Estimates, from a fitted model

ML-estimated band gap [electron volts]:
PrCdAsO: 1.7
K5Cd2Sn2HS9: 2.7
Na3CaMnN3: 1.0
Sr1.8Ba1.2TaAs3O: 1.1
AgGa0.8In0.2Te2: 1.2
EuCsCuS3: 1.2
Tl6Be0.04Cu0.96Te2O10: 2.3
CuAuTe4: 0.12